| Crystal | Space group | Case | Method | Remark | Result |
|---|---|---|---|---|---|
| Pt12Sn3FeGaV3 | I4/mmm, no. 139 | - | ML-r2SCAN meta-GGA | - | formation energy -0.50 eV per atom |
| MgTlRbF4 | I4mm, no. 107 | - | ML-r2SCAN meta-GGA | - | formation energy -3.04 eV per atom |
| CdBa2Te3 | Pnma, no. 62 | - | ML-r²SCAN+rVV10, quasi-harmonic to first order | - | mean linear thermal expansion at 300 K by r2SCAN 16.0 10⁻⁶/K |
| (111) IrGe surface | Pm-3m, no. 221 | - | ML-r2SCAN meta-GGA | - | work function 4.76 eV |
| Ca2Co2Si3BiO8F9 | Fd-3 | - | ML-r2SCAN meta-GGA | - | static dielectric constant 12.5 |
| Au2Bi2ZrBa2O10 | P-1, no. 2 | Au_Bi + Bi_Au antisite pair, charge: 0 | ML-r2SCAN meta-GGA | - | energy to exchange two nearby atoms 1.60 eV |
| OsMg2BaH8 | P42/mmc, no. 131 | - | ML-rev-vdW-DF2 | - | formation energy -0.42 eV per atom |
| a-ZrO2/crystalline HfNbN2 interface | - | - | ML-r2SCAN meta-GGA | a learned potential made the glass; this method failed a lab check | effective work function 3.82 eV |
| W2B (001)/tetragonal GeO2 (100) interface | - | - | ML-r²SCAN+rVV10 with HSE06 band edges | this method failed a lab check | electron barrier 0.05 eV |
| (0001) TeSrGe4 surface | P-3m1, no. 164 | - | ML-r2SCAN meta-GGA | - | work function 5.19 eV |
| WZn3N4 | Pmn21, no. 31 | substitutional silver on the zinc site | an ML model of the study of a defect (r²SCAN, against HSE06's band edges) | further charges may be stable | defect's formation energy in mid-gap, under the growth that favours it 2.57 eV |
| crystalline V3Ag on amorphous Al2O3 | - | - | ML-r2SCAN meta-GGA | a learned potential made the glass; this method failed a lab check | effective work function 3.89 eV |
| TiB/InGaAs2 (110) | - | - | ML-r²SCAN with HSE06 band edges | this method failed a lab check | electron barrier -0.18 eV |
| PbAu8 | P-31m | neutral Au vacancy, Au-rich | ML-r2SCAN meta-GGA | - | formation energy 0.14 eV |
| Ga2SeS2 | Pnnn, no. 48 | tin interstitial defect | an ML model of the study of a defect (r²SCAN+rVV10, against HSE06's band edges) | further charges may be stable | defect's formation energy in mid-gap, under the growth that favours it 2.11 eV |
| film of a-Ba0.6Be0.4O1.37N0.15 on InAlAs2 | - | - | ML-r²SCAN with hybrid band edges | a learned potential made the glass; this method failed a lab check | electron barrier 1.47 eV |
| (0001) In2Hf4BN surface | P-3m1, no. 164 | - | an ML model of the study of adsorption in HSE06+D4 (starting from r²SCAN's structures) | - | adsorption energy of H by HSE06+D4 -1.70 eV |
| BiScO3/KNb0.25Sb0.75O3 heterojunction, (001) orientation, at the in-plane lattice constant of NdGaO3 | - | - | an ML model of a dielectric-dependent hybrid + SOC | this method failed a lab check | hole barrier from the first layer into the second 1.58 eV |
| Fm-3m BaO(100) on P63mc InN(11-20) | - | - | ML-r²SCAN+rVV10 with HSE06 band edges | - | valence offset (film less substrate) -0.98 eV |
| amorphous S86Zr14 oxynitride with 90% N | - | - | ML-r²SCAN+rVV10 | a learned potential made the glass | formation energy -0.53 eV/atom |
| (010) V5Mn4GeSe16 surface | Pmm2, no. 25 | - | ML-r2SCAN meta-GGA | - | work function 5.35 eV |
| (11-20) Al3FeMoSc surface | R-3m, no. 166 | - | ML-r2SCAN meta-GGA | - | surface energy 1.83 J/m² |
| (0001) ZrSi2S6 surface | P-3m1, no. 164 | - | ML-r²SCAN+rVV10 | - | surface energy 0.14 J/m² |
| amorphous Se13Ge8Te79 | - | - | ML-r²SCAN with HSE06's shift | a learned potential made the glass; this method failed a lab check | estimated Tauc gap 0.60 eV |